Machine-learning estimates for materials that may not exist (not simulated directly).

At the ML-r2SCAN+U level, Ti2Tm3FeO10 (P2_1) (remark: 4f moments left out) shows a volume scaling exponent of the magnetic moment of 0.05.

At the ML-r2SCAN level, Ti3Ni2In3 (Immm) shows a volume scaling exponent of the magnetic moment of 2.06.

According to ML-r2SCAN, PbCuGd (P6_3/mmc) has a volume scaling exponent of the magnetic moment of -0.03.

At the ML-r2SCAN level, CrHf2B6 (I-4) shows a volume scaling exponent of the magnetic moment of 2.62.

According to ML-r2SCAN, OIr3 (P6_3/mmc) has a volume scaling exponent of the magnetic moment of 5.38.

At the ML-r2SCAN level, Sc2Ni2Gd (I4/mmm) shows a volume scaling exponent of the magnetic moment of 0.14.

At the ML-r2SCAN level, MnPr2BaS5 (I4/mcm) (remark: 4f moments left out) shows a volume scaling exponent of the magnetic moment of 0.10.

According to ML-r2SCAN, Bi2FeZr3Ti3 (P-62m) has a volume scaling exponent of the magnetic moment of 3.73.

At the ML-r2SCAN level, Ni3TiY2Ge4 (P-4m2) shows a volume scaling exponent of the magnetic moment of 2.14.

According to ML-r2SCAN, AuMnSc2C (P4/mmm) has a volume scaling exponent of the magnetic moment of 0.82.

At the ML-r2SCAN level, Ga2Ni3Sc (P6/mmm) shows a volume scaling exponent of the magnetic moment of 2.87.